About these data: all values are estimated by a machine-learned model of the named method and are neither calculated nor measured. Some random noise has been added.

Next is a single O interstitial paired with the Ni-on-Si substitution at nearest-neighbour distance in Si, where ML-estimated HSE06 puts the neutral complex binding energy at 0.60 eV.
The ML-estimated HSE06 prediction for the pairing energy (isolated neutral defects minus neutral pair, positive if bound) of the first-neighbour pair formed by substitutional Ag and one B atom in place of a host Si atom in Si (Fd-3m) is 0.0 eV.
The ML-estimated HSE06 functional places the binding energy (separated minus paired, all defects neutral) for the Cd-on-Si substitution adjacent to Fe on a host lattice site in Si at -0.02 eV.
In the case of a pair of adjacent defects in Si (Fd-3m) comprising F on a host lattice site and the Cu interstitial (remark: all defects neutral), the defect-pair binding energy from ML-estimated HSE06 is 2.49 eV.
In the case of a cluster of two B and one Si substituted next to a vacancy in Ge (Fd-3m), the overall cluster binding energy (all species neutral, positive when more stable than the fully separated parts) from ML-estimated HSE06 is -0.2 eV.
Property: binding energy (separated minus paired, all defects neutral); system: an interstitial W atom adjacent to an interstitial Ti atom in silicon; ML-estimated HSE06 value: 1.01 eV.
We consider a vacant site bordered by three Al in substitutional positions in silicon (remark: all defects neutral), for which the ML-estimated HSE06 total cluster binding energy is about 3.5 eV.
Turning to germanium containing one Nb atom in an interstitial position attached to a single Se3V defect, the ML-estimated HSE06 attachment energy (one extra neutral interstitial joining a neutral cluster, positive if bound) amounts to 2.4 eV.
The entry for a single F interstitial in the first coordination shell of a single Sr atom replacing Ge in germanium records the ML-estimated HSE06 binding energy (separated minus paired, all defects neutral) as 1.81 eV.
Estimated binding energy (drop in energy from two distant neutral defects to one neutral pair) for B on the Si sublattice and an interstitial Zr atom side by side in silicon (ML-estimated HSE06): about 1.9 eV.
We report the ML-estimated HSE06 association energy (energy released on pairing, with all species neutral) for the nearest-neighbour configuration of the Cr-on-Ge substitution and an extra Zn atom between lattice sites in SiGe, ordered as zinc blende (the real alloy is random) as about 2.3 eV.
In ML-estimated HSE06, the binding energy (energy released when two neutral defects form a neutral pair) associated with one In atom in place of a host Ge atom as a nearest neighbour of Sn on the Ge sublattice in SiGe (F-43m) is about 0.3 eV.
